| crystal | symmetry | case | method | remark | result |
|---|---|---|---|---|---|
| KLiThS3 | Cmcm | - | ML-r2SCAN | without LO-TO splitting | highest zone-center phonon frequency 416 cm⁻¹ |
| HfTa2SnC2Sb | P21/m | - | ML-r2SCAN | - | estimated band gap 0.00 eV |
| Ta2O5 | C2/m | (001) surface | ML-r2SCAN+rVV10 | - | ionization potential 8.31 eV |
| a-HfO2 covered by Si3Co | - | - | ML-r2SCAN | a learned potential made the glass; this method failed a lab check | effective work function 3.79 eV |
| Mg2TiNbN4 | P2/m | - | ML-r2SCAN | - | plasma frequency 4.23 eV |
| TlInSiS4 | Pnma | - | ML-r2SCAN+rVV10 | - | estimated band gap 2.44 eV |
| MgV3Pd14Pt2 | P4/n | - | ML-r2SCAN | - | plasma frequency 2.74 eV |
| Ba2HoErAl2In2Si4 | P-3m1 | - | ML-r2SCAN | - | bulk modulus 60 GPa |